These calculated values have been blurred a little, so none is exact.

The short answer is that the approximate HSE06 band offset shift (GaAs − Ge) for Sn in place of Ge at the interface of GaAs on Ge(110) (1.46×10¹⁴ per cm²) is about 0.01 eV.
Within approximate HSE06, the change in the band offsets of In0.5Al0.5As relative to In0.5Ga0.5As for the In0.5Al0.5As/In0.5Ga0.5As(001) heterostructure with an interfacial As atom replaced by Bi (1.44×10¹⁴ per cm²) comes to about 0.00 eV.
With the approximate r2SCAN functional, the change in the band offsets of In0.5Ga0.5P relative to GaAs for Sc substituting for Ga or In at the In0.5Ga0.5P/GaAs(001) interface (1.56×10¹⁴ per cm²) works out to -0.01 eV.
With approximate HSE06, the change in the band offsets of In0.5Ga0.5As relative to InP for B substituting for Ga or In at the In0.5Ga0.5As/InP(001) interface (1.43×10¹⁴ per cm²) is about -0.01 eV.
With approximate HSE06, the change in the band offsets of In0.25Ga0.75N relative to GaN for Mn substituting for Ga or In at the In0.25Ga0.75N/GaN(0001) interface (2.85×10¹⁴ per cm²) (remark: a nearly equal site gives another shift) is 0.15 eV.
The value we adopt for the approximate r2SCAN band offset shift (Si0.5Ge0.5 − Si) of the Si0.5Ge0.5/Si(001) heterojunction with N on an interfacial Ge or Si site (1.69×10¹⁴ per cm²) (remark: another sort of site lies lower; the alloy is an ordered stand-in) is about 0.02 eV.
Our approximate r2SCAN estimate of the band offset shift (Si0.5Ge0.5 − Ge) for Si0.5Ge0.5 on Ge(001) with a substitutional C impurity (Ge or Si site) at the interface (1.55×10¹⁴ per cm²) (remark: the alloy is an ordered stand-in) is about 0.00 eV.
What does approximate HSE06 give for the band offset shift (GaAs − Ge) of O as an interstitial at the interface of GaAs on Ge(001) (1.55×10¹⁴ per cm²) (remark: a nearly equal site gives another shift)? about 0.08 eV.
Within the approximate HSE06 approximation, the change in the band offsets of In0.25Ga0.75N relative to GaN for Sc substituting for Ga or In at the In0.25Ga0.75N/GaN(0001) interface (2.85×10¹⁴ per cm²) (remark: a nearly equal site gives another shift) takes the value 0.1 eV.
The band offset shift (Si0.5Ge0.5 − Si) for the Si0.5Ge0.5/Si(001) heterojunction with Pb on an interfacial Ge or Si site (0.84×10¹⁴ per cm²) (remark: the alloy is an ordered stand-in), according to approximate r2SCAN, is about 0.0 eV.
Next is Sb in place of As or P at the interface of In0.5Ga0.5As on InP(001) (0.72×10¹⁴ per cm²), where approximate r2SCAN puts the change in the band offsets of In0.5Ga0.5As relative to InP at 0.00 eV.
What does approximate r2SCAN give for the change in the band offsets of Al0.25Ga0.75As relative to GaAs of the Al0.25Ga0.75As/GaAs(001) heterostructure with an interfacial As atom replaced by N (1.56×10¹⁴ per cm²)? 0.05 eV.
The approximate HSE06 number for the change in the band offsets of In0.5Ga0.5P relative to GaAs of Bi substituting for As or P at the In0.5Ga0.5P/GaAs(001) interface (1.56×10¹⁴ per cm²) is 0.00 eV.
Modelling In substituting for Al or Ga at the Al0.25Ga0.75N/GaN(0001) interface (2.85×10¹⁴ per cm²) with approximate HSE06, one finds that the change in the band offsets of Al0.25Ga0.75N relative to GaN is -0.12 eV.
